* LaBSe₃ in P2₁/c: ML-DFT-r2SCAN r2SCAN high-frequency relative permittivity 7.09
* BaCu2Ge in R-3m, (11-20) surface: an ML model of the study of adsorption in HSE06 (starting from r²SCAN's structures) energy of adsorption of NH₃ from the Heyd–Scuseria–Ernzerhof (HSE06) functional -0.74 eV
* CaZnSn2F8 in P-1: ML-r²SCAN+rVV10 ΔEf -2.89 eV atom⁻¹
* KGdSiSe₄(100) in P2₁: ML-r²SCAN+rVV10 surface energy γ 0.30 J/m2